Estimated by a model fitted to DFT

alpha-Al2O3 [R-3c], 1NN complex of the C-on-Al substitution with an extra Na atom between lattice sites
functional: ML-estimated HSE06
reaction energy gain for C_Al(0) + Na_i(+1) → C_Al–Na_i(+1): 0.89 eV

Ge, Mn_Ge–V_Ge pair, q = -1, diamond-cubic
functional: ML-estimated r2SCAN
migration energy: 1 eV

4H-SiC, nearest-neighbour pair of the F interstitial and B at a site normally held by C
functional: ML-predicted HSE06
pair binding energy (B_C(-1) + F_i(+1) → B_C–F_i(0)): 1.9 eV

WSe2, interstitial Ni atoms with charge +1, bulk 2H
functional: estimated r2SCAN
migration enthalpy: 0.86 eV

zinc-blende ZnTe, complex of a vacancy on the tellurium site and interstitial carbon
functional: ML-HSE06
binding energy (positive if they attract) (v_Te(+2) + C_i(0) → v_Te–C_i(+2)): 1.13 eV

β-Ga2O3 [C2/m], I_O-Sr_Ga complex
functional: ML-predicted HSE06
reaction energy gain for I_O(+2) + Sr_Ga(+1) → I_O–Sr_Ga(+3): 1.51 eV

wurtzite ZnO, Cu_Zn-La_Zn complex
functional: ML-predicted HSE06
binding energy of the 0 complex: 0.46 eV

wurtzite GaN, As_int carrying total charge +1
functional: ML-r2SCAN
migration energy: 1.06 eV

diamond cubic Si [Fd-3m], Cl on the Si site beside a B atom occupying a Si site
functional: ML-predicted HSE06
binding energy of the 0 complex: 0.78 eV

wurtzite BeO [P63mc], complex of a Ca_Be substitution and a H atom at an interstitial site
functional: ML-HSE06
energy released by the reaction Ca_Be(-2) + H_i(-1) → Ca_Be–H_i(-3): -0.05 eV

monoclinic HfO2, 1NN complex of Sc at a site normally held by Hf with one B atom in place of a host Hf atom
functional: surrogate HSE06
binding energy for all-neutral constituents: 1.1 eV

zinc-blende GaAs, bromine in place of one arsenic atom paired with sulfur on the arsenic site
functional: ML-HSE06
fixed-charge binding energy (q = +1): 0.22 eV

HfZrO4 [Pc], P at a Zr site beside Be on the Hf site, an ordered alloy
functional: ML-estimated HSE06
binding energy (positive if they attract) (Fermi level at the conduction band's bottom): -0.21 eV

zinc-blende BN, N monovacancy adjacent to Mg occupying one B site
functional: surrogate HSE06
binding energy (positive if they attract) (Mg_B(-1) + v_N(-1) → Mg_B–v_N(-2)): 2.33 eV

ZrSiO4 [I41/amd], B on Zr's site next to Ti on Zr's site
functional: estimated HSE06
binding energy in the neutral charge state: 0.23 eV

CaF2, Ge_Ca–V_Ca complex in charge state 0, fluorite-type
functional: surrogate HSE06
energy barrier for diffusion (excluding formation): 2 eV